The (10-1) surface of Li2MgPdO4 (P2/m) was studied in ML-r2SCAN, where its E_vac − E_VBM equals 5.40 eV.